Estimated by a model fitted to DFT

rhombohedral MoS₂(0001) on top of rhombohedral SrCN₂(112̄0)
functional: ML-predicted r²SCAN+rVV10
work of separation: 0.38 J/m²

tetragonal Ba₂HfS₄(001) on top of rhombohedral AlF₃(101̄4)
functional: ML-predicted r²SCAN+rVV10
work of separation: 0.46 J/m²